Machine-learning estimates, not calculations

TiO2(112) (I4_1/amd) on top of cubic YN(100) by ML-r2SCAN+rVV10 => work of separation W_sep 0.87 J m⁻²